Rough figures, taken from calculations and perturbed at random.

The migration barrier in the (0 0 1) plane for Br hopping between interstitial positions in InGaAs2 (No. 115, ordered zinc-blende, singly negative), according to approximate r²SCAN, is about 0.93 eV.
For W hopping between interstitial positions in GaAs (No. 216, zinc-blende, net charge 0) (remark: At the highest saddle the closed shell isn't the lowest electronic state; If the spin changes on the way, to 2 unpaired electrons, the barrier in r2SCAN in the smaller cell could be as low as 1.54 eV), the E_mig for 3D diffusion at the approximate r²SCAN level of theory is 2.1 eV.
In approximate r²SCAN, the E_mig for 3D diffusion associated with Pd hopping between interstitial positions in GaP (No. 216, zinc-blende, net charge 0) is 0.31 eV.
For a system consisting of Co hopping between interstitial positions in GaN (No. 186, wurtzite, singly positive, unpaired electrons: 2), the approximate HSE06 migration barrier in the (0 0 1) plane is 1.46 eV.
Estimated E_mig for 3D diffusion for Ca hopping between interstitial positions in ZnSe (No. 216, zinc-blende, doubly positive) (approximate r²SCAN): 1.46 eV.
The approximate r²SCAN prediction for the migration barrier in the (0 0 1) plane of Au hopping between interstitial positions in YOF (No. 166, rhombohedral, singly negative) (remark: In r2SCAN a form with the displaced host atom further from the guest, or the host further rearranged, lies up to 0.4 eV below the lowest compact form) is about 0.9 eV.
If you need the [0 1 0] migration barrier for Sn migration by the interstitial mechanism in YF3 (Pnma, orthorhombic, charge +4), approximate r²SCAN gives about 1.3 eV.
We consider Si hopping between interstitial positions in ZnS (No. 216, zinc-blende, net charge 0) (remark: At the highest saddle the closed shell isn't the lowest electronic state), for which the approximate r²SCAN E_mig for 3D diffusion is 0.90 eV.
What does approximate HSE06 give for the [0 0 1] migration barrier of In hopping between interstitial positions in SnO2 (No. 136, rutile, triply positive)? 0.26 eV.
In the case of K migration by the interstitial mechanism in GeO2 (P3121, α-quartz, charge +1), the [0 0 1] migration barrier from approximate r²SCAN is 0.2 eV.
We consider Ge migration by the interstitial mechanism in Al2O3 (R-3c, corundum, charge +4), for which the approximate r²SCAN E_mig for 3D diffusion is 4.02 eV.
Applied to Mo hopping between interstitial positions in ZnO (No. 186, wurtzite, net charge +4, unpaired electrons: 2) (remark: In r2SCAN a form with the displaced host atom further from the guest, or the host further rearranged, lies up to 0.8 eV below the lowest compact form), approximate HSE06 gives the migration barrier in the (0 0 1) plane as about 1.20 eV.
